Estimated by a model fitted to DFT

| Formula | Theory | Remark | Work of separation [J/m²] |
|---|---|---|---|
| α-Pt₂Si(112)/cubic CeO₂(111) | ML-predicted r2SCAN+rVV10 | this method failed a lab check: work of separation | 1.3 |
| orthorhombic LaRh(010)/D88 Ti₅Si₃(101̄0) | ML-predicted r2SCAN+rVV10 | - | 2.6 |